Surrogate-model predictions

crystal  space group  case  theory  remark  result
2H-tungsten disulfide  P6₃/mmc, hexagonal  Hf–Sc defect pair (HfW–ScW)  ML-HSE06  -  pairing energy for Hf_{W}²⁻ + Sc_{W}⁻ → (Hf_{W}-Sc_{W})³⁻ (energy cost of separating the pair) -0.89 eV
ordered ferroelectric HZO  Pc, monoclinic  Mnᵢ diffusion, charge state +3  surrogate r2SCAN  -  migration barrier 2.19 eV
α-quartz silica  P3₂21, trigonal  vacancy–Cr defect pair (V_{Si}–Crᵢ)  estimated HSE06  -  pairing energy for V_{Si}³⁻ + Crᵢ⁰ → (V_{Si}-Crᵢ)³⁻ (energy cost of separating the pair) 4.53 eV
monoclinic ZrO2  P21/c  C on O's site next to a vacancy of Zr  ML-HSE06  -  pairing energy for Fermi level at the host's own trapped hole's level (energy cost of separating the pair) 2.64 eV
gallium nitride  -  Ag–Y defect pair (AgGa–YGa)  ML-predicted HSE06  -  pairing energy for Ag_{Ga}⁺ + Y_{Ga}⁰ → (Ag_{Ga}-Y_{Ga})⁺ (energy cost of separating the pair) 0.05 eV
disilicon dinitride oxide  Cmc2₁, orthorhombic  P–Te defect pair (PSi–TeO)  estimated HSE06  -  pairing energy for neutral defects (energy cost of separating the pair) 1.48 eV
rhombohedral yttrium oxyfluoride  R3̄m, rhombohedral  Taᵢ diffusion, charge state +5  ML-r2SCAN  -  migration barrier 2.37 eV
C  Fd-3m  Te on C's site next to interstitial Cu  ML-estimated HSE06  -  pairing energy for Te_{C}⁰ + Cuᵢ⁻ → (Te_{C}-Cuᵢ)⁻ (energy cost of separating the pair) 1.67 eV
ferroelectric orthorhombic hafnium oxide  -  S–Cr defect pair (S_{O}–Crᵢ)  ML-predicted HSE06  shallow levels aren't counted  E(6+/5+) - E_VBM 0.99 eV
monoclinic gallium oxide  -  vacancy–N defect pair (V_{Ga}–Nᵢ)  ML-HSE06  -  pairing energy for V_{Ga}⁻ + Nᵢ⁺ → (V_{Ga}-Nᵢ)⁰ (energy cost of separating the pair) 3.56 eV
zircon-type hafnium silicate  -  Nb–Re defect pair (NbSi–ReSi)  ML-HSE06  -  pairing energy for Nb_{Si}⁺ + Re_{Si}²⁺ → (Nb_{Si}-Re_{Si})³⁺ (energy cost of separating the pair) -0.49 eV
theta-alumina  -  P–N defect pair (P_{Al}–Nᵢ)  ML-predicted HSE06  shallow levels aren't counted  E_CBM - E(2+/+) 5.41 eV
zinc selenide  -  Co–Li defect pair (Coᵢ–Liᵢ)  ML-estimated HSE06  shallow levels aren't counted  E(2+/+) - E_VBM 2.02 eV
4H-silicon carbide  P6₃mc, hexagonal  Ge–Sb defect pair (GeC–SbC)  surrogate HSE06  -  pairing energy for Fermi level at the conduction band minimum (energy cost of separating the pair) -0.28 eV
c-boron nitride  -  Mg–Sn defect pair (MgB–SnB)  ML-predicted HSE06  -  pairing energy for Mg_{B}⁻ + Sn_{B}⁺ → (Mg_{B}-Sn_{B})⁰ (energy cost of separating the pair) 0.6 eV
zinc oxide  -  C–P defect pair (CO–PZn)  surrogate HSE06  -  pairing energy for C_{O}⁰ + P_{Zn}⁺ → (C_{O}-P_{Zn})⁺ (energy cost of separating the pair) 2.2 eV
silicon  -  N–Cu defect pair (N_{Si}–Cuᵢ)  ML-estimated HSE06  -  pairing energy for N_{Si}⁻ + Cuᵢ⁺ → (N_{Si}-Cuᵢ)⁰ (energy cost of separating the pair) 1.51 eV
bixbyite In2O3  Ia-3  Cu on In's site next to interstitial N  surrogate HSE06  -  pairing energy for Fermi level at the conduction band minimum (energy cost of separating the pair) 0.9 eV
magnesium oxide  -  S–Sb defect pair (SO–SbMg)  estimated HSE06  -  pairing energy for S_{O}⁰ + Sb_{Mg}³⁺ → (S_{O}-Sb_{Mg})³⁺ (energy cost of separating the pair) 0.48 eV
gallium arsenide  -  Taᵢ diffusion, charge state +2  ML-predicted r2SCAN  -  migration barrier 1.92 eV
indium phosphide  -  B–Zn defect pair (BIn–ZnIn)  ML-HSE06  -  pairing energy for Fermi level at the valence band maximum (energy cost of separating the pair) -0.05 eV
zinc blende boron arsenide  F4̄3m, cubic  diffusion of the Sr_{B}-V_{B} complex, charge state 0  surrogate r2SCAN  -  migration barrier 3.62 eV
aluminum arsenide  -  Nbᵢ diffusion, charge state -1  surrogate r2SCAN  -  migration barrier 1.78 eV
zirconium silicate  I4₁/amd, tetragonal  In–Sr defect pair (InSi–SrZr)  surrogate HSE06  shallow levels aren't counted  E(2−/3−) - E_VBM 1.62 eV